Machine-learning estimates for real and hypothetical materials (not first-principles results):

We ran ML-r²SCAN on the (130) face of TlAgHfTe3 (Cmcm) and found that its surface energy is 0.22 J/m2.